Output of a DFT surrogate for materials that may not exist (not simulated directly):

With ML-r²SCAN, we obtain for Be$_2$GeON$_2$ (space group P$\bar{4}$m2, no. 115) an effective hole mass of 0.98 m₀.
Calculations on GaAsOSe$_3$ (space group P1, no. 1) with ML-r²SCAN yield an effective hole mass of 1.12 m₀.